Surrogate-model predictions

formula  method  separation work [J/m^2]
trigonal SrGeTeO6(0001)/rhombohedral MgPdF6(0001) stack  surrogate r2SCAN+rVV10  2